Estimated by a model fitted to DFT

R-3m NaLuS2(0001) on R3m InSe(0001) was studied in ML-estimated r²SCAN+rVV10, where its work of separation equals 0.3 J/m².
CeO$_{2}$ (111) [Fm$\bar{3}$m] covered by ScSi (001) [Cmcm] was studied in ML-estimated r²SCAN+rVV10 (remark: this method failed a lab check: work of separation), where its work of separation equals 1.9 J/m².
Within ML-estimated r²SCAN+rVV10, Al (111) [Fm$\bar{3}$m] covered by V (111) [Im$\bar{3}$m] is found to have a work of separation of 3.9 J/m².
Within ML-estimated r²SCAN+rVV10, Fm-3m Pb(111) on P-3c1 Mg4Ta2O9(0001) (remark: this method failed a lab check: work of separation) is found to have a work of separation of 0.5 J/m².
Fm-3m MgS(100) on Fd-3m Gd2Ti2O7(100) was studied in ML-estimated r²SCAN+rVV10, where its work of separation equals 0.9 J/m².
Within ML-estimated r²SCAN+rVV10, Pm-3m TbHg(110) on Fdd2 Y3Ge5(001) is found to have a work of separation of 1.9 J/m².
Within ML-estimated r²SCAN+rVV10, KBr (100) [Fm$\bar{3}$m] covered by TaC (100) [Fm$\bar{3}$m] (remark: this method failed a lab check: work of separation) is found to have a work of separation of 0.4 J/m².
Within ML-estimated r²SCAN+rVV10, Sr (111) deposited on wurtzite-structured BeO (10$\bar{1}$0) (remark: this method failed a lab check: a work of adhesion's change between two substrates) is found to have a work of separation of 0.5 J/m².